an ML model of a dielectric-dependent hybrid+SOC predicts that the SrHfO3/LaAl0.5Lu0.5O3 interface, (001) orientation, at the in-plane lattice constant of BaSn0.75Ge0.25O3 (remark: this method failed a lab check) has an electron barrier from SrHfO3 into LaAl0.5Lu0.5O3 of 0.77 eV.

an ML model of a dielectric-dependent hybrid+SOC gives the PbGeO3/Ca0.5Pb0.5Sn0.5Ti0.5O3 interface, (001) orientation, at the in-plane lattice constant of SrTiO3 (remark: this method failed a lab check) an electron barrier from PbGeO3 into Ca0.5Pb0.5Sn0.5Ti0.5O3 of 2.76 eV.

an ML model of a dielectric-dependent hybrid+SOC predicts that NaSbO3/LaAlO3 on NaTa0.5Sb0.5O3(001) (remark: this method failed a lab check) has an electron barrier from NaSbO3 into LaAlO3 of 2.62 eV.

an ML model of a dielectric-dependent hybrid+SOC predicts that the Ba0.5Ca0.5SnO3/Ba0.5Pb0.5HfO3 interface, (001) orientation, at the in-plane lattice constant of Ba0.5Pb0.5Hf0.75Sn0.25O3 (remark: this method failed a lab check) has an electron barrier from Ba0.5Ca0.5SnO3 into Ba0.5Pb0.5HfO3 of 1.81 eV.

an ML model of a dielectric-dependent hybrid+SOC gives the Ba0.5Pb0.5SnO3/AgTaO3 interface, (001) orientation, at the in-plane lattice constant of Ba0.5Sr0.5Zr0.25Hf0.75O3 (remark: this method failed a lab check) an electron barrier from Ba0.5Pb0.5SnO3 into AgTaO3 of 0.70 eV.

an ML model of a dielectric-dependent hybrid+SOC gives the β-(In0.25Ga0.75)2O3/β-AlGaO3 interface, (010) orientation, at the in-plane lattice constant of β-Al0.75In0.25GaO3 (remark: this method failed a lab check) an electron barrier from β-In0.5Ga1.5O3 into β-AlGaO3 of 1.59 eV.

an ML model of a dielectric-dependent hybrid+SOC predicts that the K0.5Ag0.5NbO3/KTa0.5Nb0.5O3 interface, (001) orientation, at the in-plane lattice constant of GdScO3 (remark: this method failed a lab check) has an electron barrier from K0.5Ag0.5NbO3 into KTa0.5Nb0.5O3 of 0.20 eV.

an ML model of a dielectric-dependent hybrid+SOC predicts that PbZr0.5Ti0.5O3/KTaO3 on BiInO3(001) (remark: this method failed a lab check) has an electron barrier from PbZr0.5Ti0.5O3 into KTaO3 of -0.42 eV.

an ML model of a dielectric-dependent hybrid+SOC gives the β-Al0.5In0.5GaO3/β-AlIn0.25Ga0.75O3 interface, (−201) orientation, at the in-plane lattice constant of β-Al1.25In0.25Ga0.5O3 (remark: this method failed a lab check) an electron barrier from β-Al0.5In0.5GaO3 into β-AlIn0.25Ga0.75O3 of 0.56 eV.

an ML model of a dielectric-dependent hybrid+SOC predicts that the PbSnO3/NaSbO3 interface, (001) orientation, at the in-plane lattice constant of CaZr0.5Ge0.5O3 (remark: this method failed a lab check) has an electron barrier from PbSnO3 into NaSbO3 of -1.15 eV.

an ML model of a dielectric-dependent hybrid+SOC gives the K0.5Ag0.5TaO3/KTa0.25Nb0.75O3 interface, (001) orientation, at the in-plane lattice constant of Ba0.5Pb0.5TiO3 (remark: this method failed a lab check) an electron barrier from K0.5Ag0.5TaO3 into KTa0.25Nb0.75O3 of -0.68 eV.

an ML model of a dielectric-dependent hybrid+SOC predicts that KNb0.75Sb0.25O3/SrZr0.5Ti0.5O3 on BiScO3(001) (remark: this method failed a lab check) has an electron barrier from KNb0.75Sb0.25O3 into SrZr0.5Ti0.5O3 of 1.35 eV.

an ML model of a dielectric-dependent hybrid+SOC gives the CaTiO3/Ba0.5Sr0.5Hf0.75Sn0.25O3 interface, (001) orientation, at the in-plane lattice constant of Ba0.5Pb0.5Hf0.75Ge0.25O3 (remark: this method failed a lab check) an electron barrier from CaTiO3 into Ba0.5Sr0.5Hf0.75Sn0.25O3 of 2.21 eV.

an ML model of a dielectric-dependent hybrid+SOC gives the β-(Al0.75Ga0.25)2O3/β-Al0.75In0.5Ga0.75O3 interface, (010) orientation, at the in-plane lattice constant of β-Ga2O3 (remark: this method failed a lab check) an electron barrier from β-Al1.5Ga0.5O3 into β-Al0.75In0.5Ga0.75O3 of -1.52 eV.

an ML model of a dielectric-dependent hybrid+SOC gives the Sr0.5Pb0.5Zr0.25Ti0.75O3/Ba0.5Ca0.5HfO3 interface, (001) orientation, at the in-plane lattice constant of SrTiO3 (remark: this method failed a lab check) an electron barrier from Sr0.5Pb0.5Zr0.25Ti0.75O3 into Ba0.5Ca0.5HfO3 of 1.96 eV.

an ML model of a dielectric-dependent hybrid+SOC predicts that the LaInO3/BaZr0.75Hf0.25O3 interface, (001) orientation, at the in-plane lattice constant of YScO3 (remark: this method failed a lab check) has an electron barrier from LaInO3 into BaZr0.75Hf0.25O3 of -0.32 eV.